Q: What does ML-r²SCAN+rVV10 give for BiSrO$_2$I (Cmcm, No. 63)?
A: The mean electron mass is 0.7 electron masses.

Q: What does ML-r²SCAN+rVV10 give for TcIn$_{14}$ZnO$_{24}$ (P$\bar{1}$, No. 2) (remark: without LO-TO splitting)?
A: The top optical phonon is 671 cm⁻¹.

Task: estimate the ML-r²SCAN+rVV10 result for RuLa$_3$ON$_4$ (P4/mbm, No. 127).
Answer: energy of formation -1.5 eV per atom

Task: estimate the ML-r²SCAN with HSE06 band edges result for a film of VB on α-Ga$_2$O$_3$(11$\bar{2}$0) (remark: this method failed a lab check).
Answer: electron barrier 0.2 eV

Q: What does ML-r²SCAN give for SnCuLaTeSe$_2$ (Cmcm, No. 63) (calculated at 300 K)?
A: The isotopically pure lattice thermal conductivity is 0.7 W/(m K).

Q: What does ML-r²SCAN give for As and Cd on each other's sites in Cd$_2$BaAs$_2$ (Pnma, No. 62) (charge: 0)?
A: The energy to exchange two nearby atoms is 2.6 eV.

Q: What does ML-r²SCAN+rVV10 with HSE06 band edges give for Zr$_3$GeO$_8$(001) (I$\bar{4}$2m) grown on As$_2$S$_3$(010) (P2$_1$/c)?
A: The valence offset (film less substrate) is -2.2 eV.

Task: estimate the ML model of a dielectric-dependent hybrid + spin-orbit coupling result for SrSn0.25Ti0.75O3/KTa0.5Sb0.5O3 on SrTiO3(001) (remark: this method failed a lab check).
Answer: hole barrier from the first layer into the second 0.7 eV

Task: estimate the ML-r²SCAN result for SnAg$_2$Ba$_3$ (P$\bar{3}$m1, No. 164).
Answer: energy of formation -0.5 eV per atom

Q: What does ML-r²SCAN+rVV10 give for monolayer BiOCl on Cd(10-10)?
A: The unrelaxed work of separation is 0.3 J/m².

Task: estimate the ML model of the study of a defect (r²SCAN, against HSE06's band edges, with one trapped carrier's self-interaction removed) result for interstitial H in GaAl7O12 (R-3) (remark: further charges may be stable).
Answer: defect's formation energy in mid-gap, under the growth that favours it 2.0 eV

Q: What does ML-r²SCAN give for a (103)-oriented surface of IrW$_6$Ta (P4/nmm, No. 129)?
A: The adsorption energy of O by r2SCAN is -2.3 eV.

Task: estimate the ML-r²SCAN+rVV10 result for ZrNI (2L) (remark: this method failed a lab check).
Answer: work of separation 0.26 J/m²

Q: What does ML-r²SCAN+rVV10 with HSE06 band edges give for CsAu(110) (Pm$\bar{3}$m) grown on GeSb$_2$Te$_4$(0001) (R$\bar{3}$m)?
A: The valence offset (film less substrate) is 0.2 eV.

Q: What does ML-r²SCAN+U give for a (010)-oriented surface of Bi$_4$Ta$_2$H$_2$O$_{15}$ (C2/m, No. 12)?
A: The ionization potential is 6.5 eV.

Q: What does ML-r²SCAN with HSE06's shift give for amorphous (HfO$_2$)$_{0.706}$(ZrO$_2$)$_{0.225}$(Ta$_2$O$_5$)$_{0.07}$ (remark: a learned potential made the glass; this method failed a lab check)?
A: The estimated Tauc gap is 5.0 eV.